compound & symmetry & theory & G-modulus [GPa] \\
\hline
MgHf2Si6 & P6/mmm & ML-DFT-r2SCAN & 58 \\
orthorhombic ZnGa$_{2}$SnN$_{4}$ & Pmn2$_{1}$ & ML-r2SCAN+rVV10 & 91 \\
tetragonal BaCoSnRh & P4/mmm & ML-DFT-r2SCAN & 29 \\
triclinic Rb$_{3}$Tl$_{7}$O$_{12}$ & P1 & ML-DFT-r2SCAN & 24 \\
orthorhombic SrTi$_{2}$Sb$_{2}$O & Pmma & ML-DFT (LDA) & 34 \\
orthorhombic Cs$_{2}$BaRa$_{3}$Ir$_{2}$O$_{8}$ & Pmn2$_{1}$ & ML-r2SCAN+U & 23 \\
Na2CoGe & C2 & ML-DFT-r2SCAN & 14 \\
cubic Cd$_{2}$Eu$_{6}$Ga$_{5}$ & Pm$\bar{3}$ & ML-DFT-r2SCAN & 26 \\